Approximate values from a learned model for known or invented materials:

orthorhombic N3 Ta1 Ti1 [Ibca, no. 73] by ML-r²SCAN -> modulus of elasticity in shear 139 GPa
tetragonal Cu1 Ga1 Ge2 P4 [I4̄, no. 82], (110) face by ML-r²SCAN -> surface formation energy 0.9 J/m²
Ca5TeS4 [C2/m], interstitial Ca by ML-HSE06 (remark: further charges may be stable) -> trap level Et − Ev (+/0) 2.4 eV
junction between In₀.₁₈₇₅Ga₀.₈₁₂₅As and In₀.₃₁₂₅Al₀.₁₈₇₅Ga₀.₅P on a (001) GaAs substrate by ML-HSE06 with spin–orbit coupling (remark: this method failed a lab check) -> barrier height for holes going from In₀.₁₈₇₅Ga₀.₈₁₂₅As to In₀.₃₁₂₅Al₀.₁₈₇₅Ga₀.₅P 0.6 eV
orthorhombic ScAlO₃(100)/orthorhombic Bi₂GeO₅(110) junction, fit 2 by ML-r2SCAN+rVV10 with HSE06 band edges -> barrier height for holes going from ScAlO₃ to Bi₂GeO₅ -0.7 eV
amorphous SiO₂/HfO₂ with a mixed-oxide dipole layer (75% U, 25% La) by ML-r²SCAN (remark: a learned potential made the glass; this method failed a lab check; the HfO2 is largely crystalline) -> Vt shift -0.27 V
AgCuZnSnTe4 [I-4], Y on Ag's site, in the growth that favours it most by ML-r2SCAN+rVV10 with HSE06 band edges (remark: further charges may be stable) -> defect formation energy at mid-gap 2.4 eV
rhombohedral As4 C16 Zr19 [R3̄m, no. 166], (0001) face by ML-RPBE -> Ead of S using RPBE 0.2 eV
a-TaSiYOx (Ta:Si:Y = 46:40:14) by ML-r²SCAN (remark: a learned potential made the glass) -> E_form -3.1 eV/atom
BaCa3Sn12 [P1] by ML-r²SCAN -> electron-phonon resistivity at 300 K 95 μΩ·cm
trigonal O3 Y2 [P3̄m1, no. 164], lanthanum at the yttrium position (La_Y) by ML-HSE06 (remark: further charges may be stable) -> acceptor ionization energy (0/-) 5.6 eV
tetragonal Al5 Li1 S8 [P4̄2m, no. 111], Li–Al antisite pair, charge: 0 by ML-r2SCAN+rVV10 -> defect formation energy E_form of a closely spaced antisite pair 1.1 eV